Estimated by a model fitted to DFT

Task: estimate the ML-predicted HSE06 result for La on Ga's site next to Y on Ga's site in wurtzite GaN (P63mc) (remark: shallow levels aren't counted).
Answer: transition level below conduction band (+1/0) 2.97 eV

Q: What does ML-estimated HSE06 give for a W–Ti defect pair ($\mathrm{W_{Hf}}$–$\mathrm{Ti_{Hf}}$) in HfO$_{2}$ (Pca2$_{1}$) (remark: shallow levels aren't counted)?
A: The transition level below conduction band (+3/+2) is 5.83 eV.

Task: estimate the estimated HSE06 result for interstitial Co next to interstitial Na in wurtzite AlN (P63mc) (remark: shallow levels aren't counted).
Answer: transition level below conduction band (+1/0) 1.08 eV

Task: estimate the surrogate HSE06 result for a S–Mo defect pair ($\mathrm{S_{O}}$–$\mathrm{Mo_{In}}$) in bixbyite In$_{2}$O$_{3}$ (remark: shallow levels aren't counted).
Answer: transition level below conduction band (+3/+2) 1 eV

Q: What does ML-HSE06 give for a Sr–S defect pair ($\mathrm{Sr_{Ga}}$–$\mathrm{S_{O}}$) in β-Ga$_{2}$O$_{3}$ (C2/m) (remark: shallow levels aren't counted)?
A: The transition level below conduction band (+1/-1) is 2.02 eV.

Task: estimate the surrogate HSE06 result for interstitial Cr next to interstitial K in monoclinic ZrO2 (P21/c) (remark: shallow levels aren't counted).
Answer: transition level below conduction band (0/-1) 0.24 eV

Task: estimate the estimated HSE06 result for a Si–Re defect pair ($\mathrm{Si_{Al}}$–$\mathrm{Re_{Al}}$) in theta-Al$_{2}$O$_{3}$ (remark: shallow levels aren't counted).
Answer: transition level below conduction band (+3/+2) 4.75 eV